Surrogate-model predictions

With ML-estimated r2SCAN+rVV10, we obtain for CuGaS2(110) (I-42d) deposited on Ba2TiO4(10-1) (P2_1/c) a work of separation of 1.19 J/m².

With ML-estimated r2SCAN+rVV10, we obtain for TiSi(110) (FeB structure) covered by TiAl(101) (remark: this method has passed no lab check, and failed one on pairs that react) a work of separation of 3.04 J/m².

With ML-estimated r2SCAN+rVV10, we obtain for YGe(010) (Cmcm) deposited on NaHoS2(0001) (R-3m) (remark: this method failed a lab check: work of separation) a work of separation of 0.9 J/m².

Calculations on Cu6Sn5(110) (C2/c) deposited on Ag2F(01-11) (P-3m1) with ML-estimated r2SCAN+rVV10 yield a work of separation of 1.47 J/m².

With ML-estimated r2SCAN+rVV10, we obtain for Ti3AlN(110) (Pm-3m) deposited on LaSeF(10-14) (P6_3/mmc) (remark: this method failed a lab check: work of separation) a work of separation of 2.2 J/m².

With ML-estimated r2SCAN+rVV10, we obtain for I41/amd Sn(110) on R-3m RbHoS2(11-20) (remark: this method failed a lab check: work of separation) a work of separation of 0.66 J/m².

With ML-estimated r2SCAN+rVV10, we obtain for TiAl-terminated Ti3AlN(001) (antiperovskite structure) covered by Al(111) (remark: this method has passed no lab check, and failed one on pairs that react) a work of separation of 2.43 J/m².

With ML-estimated r2SCAN+rVV10, we obtain for SrMg(110) (Pm-3m) deposited on SrS2(001) (I4/mcm) (remark: this method failed a lab check: work of separation) a work of separation of 2.46 J/m².

Calculations on AuSn(0001) (P6_3/mmc) deposited on Re(10-11) (P6_3/mmc) with ML-estimated r2SCAN+rVV10 yield a work of separation of 3.34 J/m².

Calculations on Ni2Ge(100) (Pnma) deposited on Y2BiO2(101) (I4/mmm) with ML-estimated r2SCAN+rVV10 yield a work of separation of 1.6 J/m².

With ML-estimated r2SCAN+rVV10, we obtain for Gd2BiO2(001) (I4/mmm) deposited on ZnFe2O4(100) (Fd-3m) (remark: this method failed a lab check: work of separation) a work of separation of 3.38 J/m².

Calculations on Pm-3m TiRe(100) on Fm-3m BaF2(110) with ML-estimated r2SCAN+rVV10 (remark: this method failed a lab check: work of separation) yield a work of separation of 0.92 J/m².